Surrogate-model predictions

Crystal; Method; Work of separation [J/m²]
NaTmS2(10-14) (R-3m) on Sr2Si(010) (Pnma); ML-predicted r2SCAN+rVV10; 1.02